Approximate values: calculated results with some random noise added.

Method: approximate r²SCAN+rVV10; property: unrelaxed separation energy per unit area; structure: the PbI2 monolayer/Pd(110) interface (remark: the sheet didn't stay whole); value: about 0.88 J/m².
Method: approximate r²SCAN+rVV10; property: unrelaxed separation energy per unit area; structure: monolayer PtSe2 on Ni(111); value: about 1.80 J/m².
We consider a-Al2O3 with a crystalline Hf3TaC4 metal gate, with 7 O/nm² at the interface (remark: a learned potential made the glass), for which the approximate r2SCAN unrelaxed interfacial separation energy per unit area is about 2.09 J/m².
[approximate r²SCAN+rVV10] The unrelaxed separation energy per unit area for the SnO monolayer/Ta2Se interface is 0.2 J/m².
The approximate r2SCAN value of the unrelaxed interfacial separation energy per unit area for a-HfSiO4 with a crystalline Hf3AlN4 metal gate, with 2 O/nm² at the interface (remark: a learned potential made the glass) is 3.28 J/m².
The approximate r2SCAN result for the unrelaxed interfacial separation energy per unit area of crystalline W3Hf on amorphous HfO2 with 7 O/nm² between them (remark: a learned potential made the glass) is about 2.6 J/m².
Using approximate r2SCAN, we find that the unrelaxed interfacial separation energy per unit area for a-HfO2 with an Al3Au metal gate (remark: a learned potential made the glass) is 1.7 J/m².
Next is crystalline IrNb on amorphous Al2O3 (remark: a learned potential made the glass), where approximate r2SCAN puts the unrelaxed interfacial separation energy per unit area at about 3.08 J/m².
Using approximate r2SCAN, we find that the unrelaxed interfacial separation energy per unit area for a-HfO2 with a largely disordered Tl metal gate, with 4.5 O/nm² at the interface (remark: a learned potential made the glass) is 2.14 J/m².
For reference, the approximate r²SCAN+rVV10 unrelaxed separation energy per unit area for the SnS monolayer/Bi(0001) interface is 0.1 J/m².
The predicted unrelaxed interfacial separation energy per unit area for a-Al2O3 with a crystalline WC metal gate (remark: a learned potential made the glass), using approximate r2SCAN, is about 0.9 J/m².
With approximate r²SCAN+rVV10, the unrelaxed separation energy per unit area for the HfS2 monolayer/Ti3C2Cl2 interface is about 0.3 J/m².
Property: unrelaxed separation energy per unit area; system: the WSSe monolayer (S side down)/TiC(100) interface; approximate r²SCAN+rVV10 value: about 0.4 J/m².
This section concerns the antimonene monolayer/NbS2 interface, whose unrelaxed separation energy per unit area in approximate r²SCAN+rVV10 is about 0.02 J/m².
Approximate r²SCAN+rVV10 unrelaxed separation energy per unit area for monolayer MoTe2 on PtTe: about 0.13 J/m².
Evaluating the unrelaxed separation energy per unit area for the SnS monolayer/PtTe interface with approximate r²SCAN+rVV10 gives 0.60 J/m².
